amorphous Ta54Al46 oxide by an ML model of a learned potential -> density 5.54 g/cm³
glassy Ga₉Si₁₄Te₇₇ (at.%) by an ML model of a learned potential -> density 5.00 g/cm³
amorphous As97Mg3 oxynitride with 15% N by an ML model of a learned potential -> density 3.82 g/cm³
amorphous As90Mg10 oxide by an ML model of a learned potential -> density 3.48 g/cm³
glassy Si₁₉Sb₁₃Te₃₂Se₃₆ (at.%) by an ML model of a learned potential -> density 4.32 g/cm³
amorphous Ga7Si13S35Ge45 by an ML model of a learned potential -> density 3.52 g/cm³
amorphous As77La23 oxynitride with 25% N by an ML model of a learned potential -> density 4.70 g/cm³
glassy (MgO)₀.₄₇₁(La₂O₃)₀.₁₇₈(GeO₂)₀.₂₅₅(Ta₂O₅)₀.₀₉₆ by an ML model of a learned potential -> density 5.33 g/cm³
amorphous As78Y22 oxynitride with 23% N by an ML model of a learned potential -> density 4.37 g/cm³
glassy As₄₇Sb₇Se₄₆ (at.%) by an ML model of a learned potential -> density 4.45 g/cm³
amorphous Ti74La13Ge7Y6 oxide by an ML model of a learned potential -> density 4.73 g/cm³
glassy Si₂₀As₆S₇₄ (at.%) by an ML model of a learned potential -> density 1.86 g/cm³
glassy Ga₃₃Si₂₇Sb₉Te₁₂S₁₉ (at.%) by an ML model of a learned potential -> density 4.23 g/cm³
amorphous Sb11Si5Te67Se17 by an ML model of a learned potential -> density 5.44 g/cm³
glassy (SiO₂)₀.₄₇₈(MgO)₀.₄₃₅(Al₂O₃)₀.₀₈₇ by an ML model of a learned potential -> density 2.61 g/cm³
glassy Se₄₃S₅₇ (at.%) by an ML model of a learned potential -> density 2.92 g/cm³
amorphous Ge10Se10S80 by an ML model of a learned potential -> density 2.33 g/cm³
amorphous Sb47Se53 by an ML model of a learned potential -> density 5.31 g/cm³
glassy Ge₁₉Si₄Se₃₇S₄₀ (at.%) by an ML model of a learned potential -> density 2.98 g/cm³
amorphous Y55Te45 oxynitride with 40% N by an ML model of a learned potential -> density 5.06 g/cm³
glassy (Al₂O₃)₀.₄₀₈(SiO₂)₀.₅₉₂ by an ML model of a learned potential -> density 2.56 g/cm³
glassy Si₁₉As₄₀Se₄₁ (at.%) by an ML model of a learned potential -> density 3.67 g/cm³
glassy SiO₂–SrO–Al₂O₃–Y₂O₃ (86.9 mol% SiO₂, 8.4 mol% SrO, 3.1 mol% Al₂O₃, 1.6 mol% Y₂O₃) by an ML model of a learned potential -> density 2.48 g/cm³
amorphous La65Sb35 oxide by an ML model of a learned potential -> density 5.54 g/cm³